{"formula": "CaYPd2As2", "sg": "P-3m1", "xc": "ML-r2SCAN meta-GGA", "cohesive energy per atom [eV/atom]": 4.57}
{"formula": "monoclinic ZnGaGeSb3", "sg": "No. 9", "xc": "ML-r2SCAN+rVV10", "cohesive energy per atom [eV/atom]": 2.92}